Estimates for ideal, clean interfaces

ML-estimated r2SCAN+rVV10 run on film of TaRu (101) (P4/mmm) on ThIr5 (10-10) (P6/mmm) finished: work of separation W_sep = 5.13 J/m²
ML-estimated r2SCAN+rVV10 run on film of Ni3P (110) (I-4) on Sb (0001) (R-3m) finished: work of separation W_sep = 1.18 J/m²
ML-estimated r2SCAN+rVV10 run on film of ZnV2O6 (201) (C2/m) on Ga2O3 (10-11) (R-3c) finished: work of separation W_sep = 2 J/m²
ML-estimated r2SCAN+rVV10 run on film of TiN (100) (Fm-3m) on CaH2 (011) (Pnma) (remark: this method failed a lab check: work of separation) finished: work of separation W_sep = 1.25 J/m²